Estimated by a model fitted to DFT

1. VIr₃(100)/Au(110) interface: surrogate r²SCAN+rVV10 ideal work of separation (W_sep) 3.94 J m-2
2. NiSi₂(111)/LaNi₂(111) interface: surrogate r²SCAN+rVV10 ideal work of separation (W_sep) 2.9 J m-2
3. Cu(110)/KHgF₃(110) interface: surrogate r²SCAN+rVV10 (remark: this method failed a lab check: work of separation) ideal work of separation (W_sep) 1.98 J m-2
4. P-3m1 NiTe2(0001) on Pm-3m SrMg(111): surrogate r²SCAN+rVV10 ideal work of separation (W_sep) 1.72 J m-2